These calculated values have been blurred a little, so none is exact.

Within approximate HSE06 (VASP, unrelaxed, spin orbit: False), the electron Schottky barrier shift ΔφBn for Sb substituting for Ge in plane 4 (site 3, 1 Ge and 3 Si neighbors) at the a-Ti0.50(Si,Ge)0.50/Si0.5Ge0.5 interface, sample 6 comes to about -0.79 eV.
The approximate r2SCAN functional places the solute–vacancy binding energy Eb (Eb > 0 for attraction) for V(Au)-mediated Si(Au) diffusion in gold (Au) (Fm-3m, fcc) at about 0.3 eV.
With the approximate r2SCAN functional, the upper-bound migration barrier for 3D percolation for interstitial Ga (Ga(i)) diffusion in yttrium(III) fluoride (YF3) (Pnma, orthorhombic, q=+1) works out to 0.71 eV.
Going by approximate r2SCAN, the 3D migration barrier for interstitial B (B(i)) diffusion in silicon(IV) oxide (SiO2) (P3221, α-quartz, q=-1) (remark: The r2SCAN search in the smaller supercell gave a path whose top lies 0.4 eV above this path's highest saddle in that same cell) should be about 2.14 eV.
Next is TiRe in contact with 4H-SiC(0001) (remark: this method failed its lab check), where approximate r²SCAN with HSE06 band edges puts the barrier height ΦBp at about 1.6 eV.
Method: approximate r²SCAN+rVV10 with HSE06 band edges; property: hole barrier from WSe2 into MoSeTe; structure: the MoSeTe/WSe2 vdW heterojunction (remark: this method failed a lab check: barrier for holes); value: about -0.09 eV.
Turning to the C2/m BaBiO3(10-1)/Fd-3m ZnGa2O4(110) interface, the approximate r²SCAN+rVV10 with HSE06 band edges hole barrier from BaBiO3 into ZnGa2O4 amounts to 1.86 eV.
The binding energy of the complex for (Si(La)–Zr(La))^+3 from Si(La)^+1 + Zr(La)^+1 + h⁺ (isolated defects minus complex) that approximate HSE06 assigns to Si on La's site next to Zr on La's site in hexagonal La2O3 (P-3m1) (remark: the host may rearrange around Si_La–Zr_La(+3)) is about 0.6 eV.
The approximate r²SCAN+rVV10 with HSE06 band edges hole barrier from MoTe2 into CF for the CF/MoTe2 vdW heterojunction (remark: this method failed a lab check: barrier for holes) is 3.96 eV.
Going by approximate r²SCAN (VASP, on a learned potential's structure, cutoff ev: 450, mesh ang: 32), the segregation energy per point defect for a Σ5(210) grain boundary in Ir with Si at interstitial site 1 and B at interstitial site 2 (2-fold supercell) should be about -1.54 eV.
For the (0/−1) CTL above the VBM for the Be-C pair (Be(B)–C(N)) in boron nitride (BN) (F-43m), the approximate HSE06 value is 1.90 eV.
For the binding energy of the complex for neutral defects (isolated defects minus complex) of the F-vacancy pair (F(O)–V(Sn)) in α-tin(II) oxide, approximate HSE06 yields 1.47 eV.
